Estimates, from a fitted model

# ML-estimated volume per atom [Å^3]
Al8Pd2Se (aluminum palladium selenide) | 17.32
SiHgH3C5I2Br2 | 21.3
EuSi3Pd | 18.23
Cu17H7Mo | 9.89
KY2TlSe4 | 28.6
AgMgBO3 | 10.88
KH3Se4O4Cl4 | 19.29
LiH5CSeNO4 | 10.16